At the ML model of a learned potential level, Si<sub>0.52</sub>Y<sub>0.42</sub>Al<sub>0.06</sub>O<sub>1.415</sub>N<sub>0.23</sub> glass shows a specific mass of 3.76 g/cm^3.

At the ML model of a learned potential level, (Ta<sub>2</sub>O<sub>5</sub>)<sub>0.319</sub>(SiO<sub>2</sub>)<sub>0.431</sub>(TiO<sub>2</sub>)<sub>0.181</sub>(Y<sub>2</sub>O<sub>3</sub>)<sub>0.069</sub> glass shows a specific mass of 5.00 g/cm^3.

At the ML-DFT (r2SCAN) level, LaGe3Co2 (Cmmm) shows a bulk modulus of 115 GPa.

At the ML-DFT (r2SCAN) level, Ni<sub>2</sub>Ge<sub>3</sub>O<sub>8</sub> (C2/m, no. 12) (T/K = 300) shows a lattice contribution to thermal conductivity in the isotopically pure limit of 18.3 W/m-K.